Estimates for ideal, clean interfaces

P-3m1 NiTe2(0001) on Cmc21 Cs2S3(110) by surrogate r2SCAN+rVV10 (remark: this method failed a lab check: work of separation) -> work of separation 0.27 J/m²
CdSnAs2(101) on RbIO3(11-20) by surrogate r2SCAN+rVV10 -> work of separation 0.39 J/m²
SrMg(111) on BaAl2O4(10-10) by surrogate r2SCAN+rVV10 (remark: this method failed a lab check: work of separation) -> work of separation 1.8 J/m²
Nb5Ge3(110) on ferroelectric orthorhombic HfO2(100) by surrogate r2SCAN+rVV10 (remark: this method failed a lab check: work of separation) -> work of separation 2 J/m²
MoN(10-10) on AgLaOS(001) by surrogate r2SCAN+rVV10 (remark: this method failed a lab check: work of separation) -> work of separation 1.42 J/m²
CrSi2(10-10) on ZnTe(110) by surrogate r2SCAN+rVV10 -> work of separation 1.57 J/m²
HoRh(110) on AlGaAs2(112) [zincblende (110)] by surrogate r2SCAN+rVV10 (remark: this method failed a lab check: work of separation) -> work of separation 2.11 J/m²
P63/mmc Ta2AlC(0001) on Fm-3m Pd(110) by surrogate r2SCAN+rVV10 -> work of separation 5.46 J/m²
NiSb(10-11) on YGa2(0001) by surrogate r2SCAN+rVV10 -> work of separation 2.97 J/m²
Ti2O(10-10) on CsCl(100) by surrogate r2SCAN+rVV10 (remark: this method failed a lab check: work of separation) -> work of separation 0.93 J/m²
SrAg5(10-10) on Ta(110) by surrogate r2SCAN+rVV10 -> work of separation 2.61 J/m²
Ti(0001) on CsPbF3(100) by surrogate r2SCAN+rVV10 (remark: this method failed a lab check: work of separation) -> work of separation 1.93 J/m²
R-3m PtCoO2(01-12) on Fm-3m Pt(111) by surrogate r2SCAN+rVV10 -> work of separation 2.51 J/m²
Al(110) on ScSe(100) by surrogate r2SCAN+rVV10 -> work of separation 1.08 J/m²
TiSi(110) on BaAg5(0001) by surrogate r2SCAN+rVV10 -> work of separation 1.91 J/m²
C2/m Zn2V2O7(021) on Pnma YScO3(100) by surrogate r2SCAN+rVV10 -> work of separation 1.25 J/m²
Sb2Te(0001) on Mn3Ga(001) by surrogate r2SCAN+rVV10 -> work of separation 1.69 J/m²
Pt2B(0001) on HoNiSb(110) by surrogate r2SCAN+rVV10 (remark: this method failed a lab check: work of separation) -> work of separation 2.93 J/m²
Ir(111) coating on pseudobrookite-type Ta3N5(011) by surrogate r2SCAN+rVV10 (remark: this method failed its lab check) -> work of separation 1.92 J/m²
Pt(001) coating on C40-type TaSi2(0001) by surrogate r2SCAN+rVV10 (remark: this method has passed no lab check, and failed one on pairs that react) -> work of separation 5.2 J/m²
CuAu(110) on Ti2AlC(0001) by surrogate r2SCAN+rVV10 -> work of separation 4.41 J/m²
TaRuSb(110) on NaBr(110) by surrogate r2SCAN+rVV10 -> work of separation 0.84 J/m²
Pr2O2Se(01-11) on La2O2Te(102) by surrogate r2SCAN+rVV10 -> work of separation 0.84 J/m²
NiSb(10-11) on Co2FeAl(100) by surrogate r2SCAN+rVV10 -> work of separation 3.68 J/m²
ZrTe(11-20) on Zn2SnO4(001) [spinel (100)] by surrogate r2SCAN+rVV10 (remark: this method failed a lab check: work of separation) -> work of separation 1.83 J/m²
CsGeI3(11-20) on ScAlN2(010) [wurtzite (10-10)] by surrogate r2SCAN+rVV10 -> work of separation 1.41 J/m²
K2S(110) on ZrSe3(001) by surrogate r2SCAN+rVV10 -> work of separation 0.35 J/m²
Fm-3m Pb(110) on Fd-3m TiW(100) [bcc (100)] by surrogate r2SCAN+rVV10 -> work of separation 2.44 J/m²
I4/mmm K2UO4(001) on Pm-3m RbCaF3(100) by surrogate r2SCAN+rVV10 -> work of separation 1 J/m²
Fddd TiGe2(010) on Cmc21 Ag5SbS4(110) by surrogate r2SCAN+rVV10 (remark: this method failed a lab check: work of separation) -> work of separation 1.17 J/m²
CaTi2O4(010) on Al(110) by surrogate r2SCAN+rVV10 -> work of separation 1.81 J/m²
Fm-3m ThN(110) on I-43d Bi4Si3O12(110) by surrogate r2SCAN+rVV10 (remark: this method failed a lab check: work of separation) -> work of separation 3.36 J/m²